ML-r2SCAN and r2SCAN+rVV10 gives Si2O3(SO4) (space group Pmn21) an electronic polarisability of 9.6 Å³ per formula unit.
ML-r²SCAN gives Ti₂ScCaN₄ (space group Imma) an interband ε2 (0.5 eV) of 5.5.
ML-r²SCAN predicts that NiVSn (space group Imma) has a highest plasma frequency of 2.16 eV.
ML-r2SCAN+rVV10 gives ReNF4 (space group I4) (at 300 K) a lattice thermal conductivity (c) of 1.71 W/(m K).
ML-r2SCAN+U gives TiYO₃ (space group Cc) a predicted least direct gap of 1.12 eV.
ML-r2SCAN + spin-orbit coupling gives VNbO₅ (space group Pmna) a valence spin splitting of 0.00 meV.
ML-r²SCAN gives Gd₅Sb₃ (space group P6₃/mcm) a size of the spin polarisation at Fermi level of 25.0 %.
ML-r2SCAN shifted to the HSE06 gap predicts that Ag₂SrAs₂O₇ (space group Cm) has a Abbe number of 29.3.
ML-r²SCAN gives GaRh₄Ni₂Hf₂ (space group I4/mmm) an absorption of a small sphere in water (400 to 700 nm) of 9.4 μm²/μm³.
ML-r²SCAN gives W₄RhCu₄Ga₄Lu₅ (space group P6̄m2) a universal anisotropy index of 0.134.
ML-r²SCAN gives Co₁₂Ba₂P₇ (space group P6̄) a log moment slope with log volume of 1.86.
ML-GW (G0W0@r2SCAN) gives Tl₂ZnS₄ (space group Fd3̄m) a predicted least direct gap with spin-orbit coupling of 1.08 eV.
ML-r²SCAN gives RbBa2IO6 (space group R-3) a reflectance below the gap of 0.082.
ML-r²SCAN predicts that K3Sc(BO3)2 (space group P-1) has a zero point energy of 81 meV/atom.
ML-r2SCAN+rVV10 gives La₄SbHgTe₂ (space group P2/m) a density of 7.02 g/cm³.
ML-r²SCAN predicts that HfTiP2 (space group P-3m1) has a hydrostatic bulk modulus of 143 GPa.